{"formula": "C₄Ag₄CuN₄O₆", "sg": "Pmna, no. 53", "xc": "ML-r2SCAN+rVV10", "highest phonon frequency ω_max [1/cm]": 2083}
{"formula": "MoCr₂Al", "sg": "Ama2, no. 40", "xc": "ML-r2SCAN", "highest spin moment in any atom-centred sphere [μ_B]": 2.25}